# Neural-network predictions for materials that may not exist (not calculations)

amorphous Al87Si13 oxynitride with 42% N was studied in ML-r2SCAN with HSE06's shift (remark: a learned potential made the glass; this method failed a lab check), where its predicted band gap energy by the Tauc method equals 4.57 eV. Within ML-r2SCAN+rVV10, Pt (001) in contact with aluminium diboride-type ScB2 (10−11) (remark: this method failed a lab check) is found to have a W_sep of 4.78 J m⁻². rhombohedral Ni2Co3O8 (R-3m) was studied in ML-r2SCAN+U, where its plasma energy equals 1.37 eV. Pr2O3 (Ia-3) was studied in ML-r²SCAN (remark: 4f levels left out), where its predicted E_gap equals 4.02 eV. Within ML-r²SCAN, the (12-31) surface of Sr3Mg8Zr(PO4)8 (P-3) is found to have an ionization potential (IP) of 5.06 eV. N on S's site in Cs3KCa4In4S12 (P-4m2) was studied in ML-HSE (remark: further charges may be stable), where its ε(0/-) − Ev equals 1.37 eV. Within ML-r2SCAN+rVV10 with HSE06 band edges, Na (110) in contact with scheelite-type SrMoO4 (001) is found to have an electron injection barrier of 0.31 eV. the NiAl2N2H10 homobilayer was studied in ML-r2SCAN+rVV10 (remark: this method failed a lab check), where its work of separation W_sep equals 0.344 J m⁻². Within ML-r2SCAN+rVV10, orthorhombic Cu2NiTe3 (Imm2) is found to have a heat of formation of -0.06 eV/atom. the a-SiO2/a-HfO2 interface with Ag–W oxide interlayer (cation ratio 75:25) was studied in ML-r²SCAN (remark: a learned potential made the glass; this method failed a lab check; the HfO2 is largely crystalline), where its threshold voltage shift ΔVth equals -0.866 V. BaYZn2Au2 (P63/mmc) was studied in ML-r²SCAN, where its plasma energy equals 4.22 eV. Within ML-r²SCAN, a neutral N vacancy (V_N) in monoclinic Sc10MoN11 (C2/m) (N-rich) is found to have an energy of formation of 2.92 eV. amorphous MgO-ZrO2-Al2O3 (molar ratio 70.1:26.8:3.1) was studied in ML-r2SCAN+rVV10 (remark: a learned potential made the glass), where its Young's modulus of elasticity equals 131 GPa. Li2MoO3 (C2/m) was studied in ML-HSE, where its electronic dielectric constant equals 5.13. amorphous Ni49Ta20Mo18P13 was studied in ML-r²SCAN (remark: a learned potential made the glass), where its energy of formation ΔEf equals -0.21 eV/atom. Within ML-HSE, orthorhombic Ni3Co (Pnma) is found to have a predicted E_gap of 0.00 eV.